Properties predicted by machine learning for known or invented materials (not simulated directly)

crystal, symmetry, system, functional, remark, acceptor ionization energy (-/0) [eV]
SrCa7Cu4O12, C2/c, point defect Cl(O), ML-hybrid DFT (HSE06), further charges may be stable, 2.7